Surrogate-model predictions

## film of P63/mmc Sr(0001) on P63/mmc Mg(10-11)
ML-estimated r²SCAN+rVV10 results
work of separation: 1.1 J/m^2

## film of I4/mcm Co2B(101) on Pnna BiNbO4(110)
ML-estimated r²SCAN+rVV10 results
remark: this method failed a lab check: work of separation
work of separation: 1.6 J/m^2

## film of Pnma TiB(101) on Cmcm NiB(010)
ML-estimated r²SCAN+rVV10 results
work of separation: 4.2 J/m^2

## film of Pm-3m PdCu3(111) on Pnma BaCO3(100)
ML-estimated r²SCAN+rVV10 results
remark: this method failed a lab check: work of separation
work of separation: 0.7 J/m^2